Crystal & Symmetry & Theory & Shear modulus G [GPa] \\
\hline
Ho$_{3}$Te$_{2}$Se$_{2}$ & C2/m & ML-r²SCAN+rVV10 & 32.8 \\
Ca$_{5}$Al$_{2}$Sn$_{5}$ & C2/m & ML-DFT (r2SCAN) & 24.0 \\
K2NiN2H2 & C2/m & ML-DFT (r2SCAN) & 11.0 \\
RbBe$_{4}$Ga$_{5}$Se$_{12}$ & C2/m & ML-DFT (r2SCAN) & 21.3 \\
BaIrFe$_{4}$ & F-43m & ML-DFT (r2SCAN) & 29.2 \\
Na$_{5}$CuO$_{2}$(CO$_{3}$) & Pmm2 & ML-DFT (r2SCAN) & 21.7 \\
CrNTe & P-3m1 & ML-DFT (r2SCAN) & 24.5 \\
Ba3SrS4 & Cmmm & ML-r²SCAN+rVV10 & 28.2 \\